Output of a DFT surrogate for possibly hypothetical materials (not simulated directly):

With ML-r²SCAN, we obtain for Pd8InP2 [P-4] an unscreened plasma frequency of 3.6 eV.